Machine-learning estimates, not calculations

{"compound": "P6/mmm TaB2(0001) on Im-3m Na(111)", "method": "estimated r2SCAN+rVV10", "work per unit area to separate the interface into two free surfaces [J m⁻²]": 1.54}
{"compound": "MgCu2-type YPt2(110) with a cubic ScPt3(110) overlayer", "method": "estimated r2SCAN+rVV10", "work per unit area to separate the interface into two free surfaces [J m⁻²]": 4.41}
{"compound": "hexagonal LaGa2(10-12) with a cubic YB6(110) overlayer", "method": "estimated r2SCAN+rVV10", "work per unit area to separate the interface into two free surfaces [J m⁻²]": 2.43}
{"compound": "tetragonal CaO2(001) with a zircon-type ThSiO4(110) overlayer", "method": "estimated r2SCAN+rVV10", "work per unit area to separate the interface into two free surfaces [J m⁻²]": 1.13}
{"compound": "tetragonal CuGaSe2(110) with a rhombohedral Ba2NF(10-14) overlayer", "method": "estimated r2SCAN+rVV10", "work per unit area to separate the interface into two free surfaces [J m⁻²]": 0.77}
{"compound": "NiAl(110) on Al2SiO5(101) (andalusite structure)", "method": "estimated r2SCAN+rVV10", "remark": "this method failed a lab check: a work of adhesion's change between two substrates", "reversible work per unit area to separate the interface into two free surfaces [J m⁻²]": 0.86}
{"compound": "tetragonal Ta5Ge3(110) with a body-centered cubic Nb(110) overlayer", "method": "estimated r2SCAN+rVV10", "work per unit area to separate the interface into two free surfaces [J m⁻²]": 4.39}
{"compound": "cubic Cu3Au(100) with a fcc Cu(111) overlayer", "method": "estimated r2SCAN+rVV10", "work per unit area to separate the interface into two free surfaces [J m⁻²]": 3.48}
{"compound": "A15 Nb3Te(111) with an orthorhombic Cu2GeTe3(101) overlayer", "method": "estimated r2SCAN+rVV10", "work per unit area to separate the interface into two free surfaces [J m⁻²]": 3.09}
{"compound": "B1 LiH(100) with an orthorhombic K2PtS2(011) overlayer", "method": "estimated r2SCAN+rVV10", "work per unit area to separate the interface into two free surfaces [J m⁻²]": 0.33}
{"compound": "cubic RuTe2(100) with a face-centered cubic Al(100) overlayer", "method": "estimated r2SCAN+rVV10", "remark": "this method failed a lab check: work of separation", "work per unit area to separate the interface into two free surfaces [J m⁻²]": 1.36}
{"compound": "chalcopyrite AgGaTe2(110) with a trigonal Er2O2Se(01-11) overlayer", "method": "estimated r2SCAN+rVV10", "work per unit area to separate the interface into two free surfaces [J m⁻²]": 0.56}
{"compound": "orthorhombic CuSe2(101) with a rhombohedral Ni3Se2(10-11) overlayer", "method": "estimated r2SCAN+rVV10", "work per unit area to separate the interface into two free surfaces [J m⁻²]": 0.7}
{"compound": "orthorhombic LaInO3(110) with a hexagonal Hf(0001) overlayer", "method": "estimated r2SCAN+rVV10", "remark": "this method failed a lab check: work of separation", "work per unit area to separate the interface into two free surfaces [J m⁻²]": 3.64}
{"compound": "Pm-3m Fe4N(110) on Pa-3 MgSe2(110)", "method": "estimated r2SCAN+rVV10", "remark": "this method failed a lab check: work of separation", "work per unit area to separate the interface into two free surfaces [J m⁻²]": 2.79}
{"compound": "GdFeO3-type SrRuO3(100) with a full-Heusler Co2MnAl(110) overlayer", "method": "estimated r2SCAN+rVV10", "work per unit area to separate the interface into two free surfaces [J m⁻²]": 3.09}